Machine-learning estimates, not calculations

Within ML-estimated HSE06 hybrid DFT, Si on Hf's site next to interstitial C in monoclinic HfO2 [P21/c] is found to have an E_bind (neutral defects, positive means attraction) of 2.19 eV.